# Learned estimates of DFT results for materials that may not exist

ML-r2SCAN+rVV10 run on Ba2EuAs2 (R3m) finished: effective mass of a hole (m*h) = 14.4 m_0
ML-r²SCAN run on triclinic BaTi3ZnBi2O11 (P-1, No. 2) finished: effective mass of a hole (m*h) = 4.9 m_0
ML-r2SCAN+rVV10 run on tetragonal FrSn2Cl5 (I4/mcm, No. 140) finished: effective mass of a hole (m*h) = 3.00 m_0
ML-r²SCAN run on orthorhombic Ce3CrN6 (Cmc2_1, No. 36) finished: effective mass of a hole (m*h) = 2.51 m_0
ML-r²SCAN run on triclinic BeGe2O5 (P-1, No. 2) finished: effective mass of a hole (m*h) = 2.79 m_0
ML-r2SCAN+rVV10 run on orthorhombic RbGe2SiP3 (Pmc2_1, No. 26) finished: effective mass of a hole (m*h) = 0.97 m_0
ML-r2SCAN+rVV10 run on triclinic C14H20CoN8O8 (P-1, No. 2) finished: effective mass of a hole (m*h) = 22.9 m_0
ML-r²SCAN run on monoclinic NaCuZrSe2S (C2/m, No. 12) finished: effective mass of a hole (m*h) = 0.65 m_0
ML-r2SCAN+rVV10 run on orthorhombic Ca11Ge3TeSe13 (Cmc2_1, No. 36) finished: effective mass of a hole (m*h) = 0.61 m_0
ML-r²SCAN run on orthorhombic zinc peroxide (ZnO2) (Pnnm, No. 58) finished: effective mass of a hole (m*h) = 1.06 m_0
ML-r²SCAN run on rhombohedral K4Tl3MnO8 (R3, No. 146) finished: effective mass of a hole (m*h) = 5.2 m_0
ML-r2SCAN+rVV10 run on triclinic C14H18ClN3O4 (P-1, No. 2) finished: effective mass of a hole (m*h) = 10.8 m_0
ML-r²SCAN run on monoclinic RbKHgF6 (Pc, No. 7) finished: effective mass of a hole (m*h) = 20.4 m_0
ML-r²SCAN run on triclinic Tb4Ti3O12 (P-1, No. 2) finished: effective mass of a hole (m*h) = 5.8 m_0
ML-r2SCAN+rVV10 run on triclinic HgH8PbO2F8 (P-1, No. 2) finished: effective mass of a hole (m*h) = 4.5 m_0
ML-r²SCAN run on rhombohedral Cs2Pb(NO3)2 (R-3m, No. 166) finished: effective mass of a hole (m*h) = 2.35 m_0